Machine-learning estimates, not calculations

At the surrogate HSE06 level, Ba on Si's site next to Cu on Si's site in alpha-quartz SiO2 (P3221) shows a charge-neutral pair binding energy of 3.07 eV. At the ML-HSE06 level, one Hf atom in place of a host Ga atom with the Na_Ga substitutional defect as its nearest neighbour in monoclinic Ga2O3 shows a E_B (neutral) of 3.72 eV.